Machine-learning estimates for known or invented materials (not first-principles results).

Q: What does ML-r2SCAN with HSE06 band edges give for the AuSn/O-terminated diamond(110) metal-semiconductor junction (remark: this method failed a lab check)?
A: The φ_Bn is 3.52 eV.

Q: What does ML-r2SCAN+rVV10 with HSE06 band edges give for Os(0001) on ZnF2(100) (rutile structure)?
A: The φ_Bn is 2.23 eV.

Task: estimate the ML-r2SCAN+rVV10 result for a (10-2) slab of BiHgCs3 in P2_1/m.
Answer: surface energy 0.23 J m⁻²

Q: What does ML-HSE06 give for CuRb2F6 in Immm?
A: The electronic part of the relative permittivity (ε_el) is 2.36.

Q: What does ML-r2SCAN give for the Sm–Ir antisite pair in IrSmSe3 in Pnma (charge: 0)?
A: The defect formation energy E_form of a closely spaced antisite pair is 3.10 eV.

Task: estimate the ML-r2SCAN result for a (001) slab of Dy4Ca4Li4Te9Se3 in C2/c (remark: 4f levels left out).
Answer: ionisation energy 5.00 eV

Q: What does ML-r2SCAN give for HfCoB3 in P3?
A: The predicted band gap is 0.00 eV.

Q: What does ML-r2SCAN+rVV10 with HSE06 band edges give for MgSc2S4(110) with a CaTiO3(001) overlayer?
A: The VBO (film relative to the substrate) is -1.56 eV.

Q: What does ML-r2SCAN+rVV10 give for NpSc3Rb3O8 in Pmna?
A: The conduction-band effective mass is 5.6 m_e.

Q: What does ML-r2SCAN with HSE06's shift give for glassy Zn30.5Zr8.7Na4.1Si2.3O54.4 (remark: a learned potential made the glass; this method failed a lab check)?
A: The predicted Tauc gap energy E_T is 3.35 eV.

Task: estimate the ML-HSE06 with spin-orbit coupling where it matters, averaged at 300 K, over all directions result for Li2Nb2SeS3 in P1.
Answer: average hole effective mass (HSE06) 0.59 m_e

Task: estimate the ML-r2SCAN with HSE06's shift result for melt-quenched amorphous barium-indium-germanium-arsenic (77 at.% Ba, 10 at.% In, 7 at.% Ge and 6 at.% As) (remark: a learned potential made the glass; this method failed a lab check).
Answer: predicted Tauc gap energy E_T 1.73 eV

Task: estimate the ML-r2SCAN result for the Cr–Ge antisite pair in Cr6TaGe6 in Amm2 (charge: 0).
Answer: defect formation energy E_form of a closely spaced antisite pair 2.01 eV

Q: What does ML-r2SCAN give for a (0001) slab of Cu4Al in R-3m?
A: The E_ad of O using r²SCAN is 0.12 eV.

Q: What does ML-r2SCAN give for Ba2MnIn8 in P4/mmm?
A: The room-temperature resistivity is 48 μΩ cm.

Task: estimate the ML-r2SCAN result for ZrO2 with a CuTi metal gate, with 7 O/nm² at the interface (remark: a learned potential made the glass).
Answer: work of separation W_sep without relaxation 3.89 J m⁻²